This document contains no calculations or measurements, only machine-learned estimates of what each named method would give. Some random noise has been added.

If ML-predicted HSE06 is used for an interstitial N atom added to a monovacancy with one Bi substituted in its first shell in Si (remark: all defects neutral), the resulting interstitial trapping energy is 3.6 eV.
The ML-predicted HSE06 defect-pair binding energy for the nearest-neighbour pair of Nb at a site normally held by Si and the In_Si substitutional defect in silicon (remark: all defects neutral) is 1.79 eV.
Based on ML-predicted HSE06, the total vacancy-dopant binding energy for a vacancy with one P and one S on neighbouring lattice sites in Si (Fd-3m) (remark: all defects neutral) is estimated at 4.3 eV.
At the ML-predicted HSE06 level, the interstitial trapping energy for the complex formed when the Ni_i defect joins a vacancy decorated with one Si on adjacent substitutional sites in Ge (remark: all defects neutral) is about 3.91 eV.
The entry for the 1NN complex of Al substituting for Si with the N interstitial in SiGe, ordered as zinc blende (the real alloy is random) records the ML-predicted HSE06 pair binding energy (neutral charge states, negative if unbound) as 1.29 eV.
